Surrogate-model predictions for materials that may not exist (not first-principles results)

When Lu₂O₂(O₂) in C2/m is calculated with ML-r²SCAN (remark: without LO-TO splitting), the highest optical phonon frequency at Γ is 908 cm-1.
We ran ML-r²SCAN on LaCr₂P₂ in I4/mmm (remark: without LO-TO splitting) and found that its highest optical phonon frequency at Γ is 340 cm-1.